{"formula": "YTm6MnGaS13", "sg": "P3m1", "xc": "ML-DFT-r2SCAN", "remark": "4f levels left out", "estimated min. direct gap [eV]": 1.5}
{"formula": "PdTiZn2", "sg": "P-31m", "xc": "ML-DFT-r2SCAN", "spectral reflectance R(λ) at 450 nm [%]": 45}
{"formula": "Ca2OTe", "sg": "Cmc21", "xc": "ML-r2SCAN+rVV10", "cohesive energy [eV/atom]": 4.9}
{"formula": "YAu2Ag2", "sg": "P4/nmm", "xc": "ML-DFT-r2SCAN", "reflectance at the dip minimum [%]": 42}
{"formula": "HfIn3", "sg": "I4/mmm", "xc": "ML-DFT-r2SCAN", "stiffness coefficient c33 [GPa]": 154}
{"formula": "Fr2MoBr6", "sg": "Fm-3m", "xc": "ML-r2SCAN+U+rVV10", "vibrational free energy at 600 K [meV per atom]": -257}
{"formula": "Na2LiNbSi4O12", "sg": "P21", "xc": "ML-DFT-r2SCAN", "Debye temperature from the mean phonon frequency [K]": 905}
{"formula": "NbOs2Si2", "sg": "I4/mmm", "xc": "ML-DFT-r2SCAN", "luminous transmittance T_lum for a 10 nm thin film [%]": 28}